ML-r²SCAN+rVV10 predicts that ordered Li<sub>2</sub>Te<sub>0.5</sub>S<sub>2.5</sub> (I4/m, No. 87) has a shear modulus of 30.3 GPa.

ML-HSE06 hybrid DFT gives K<sub>2</sub>Co(SO<sub>4</sub>)<sub>2</sub>·2H<sub>2</sub>O (P-1, No. 2) an estimated band gap of 5.19 eV.

ML-r²SCAN+rVV10 gives melt-quenched amorphous Nb<sub>16.5</sub>Si<sub>14.1</sub>O<sub>69.4</sub> (remark: a learned potential made the glass) an elastic modulus (E) of 59 GPa.

ML-r²SCAN with HSE06's shift predicts that melt-quenched amorphous GeAsSbTe (atomic ratio Ge:As:Sb:Te = 22:16:42:20) (remark: a learned potential made the glass; this method failed a lab check) has an estimated optical band gap E<sub>g</sub> from the Tauc plot of 0.27 eV.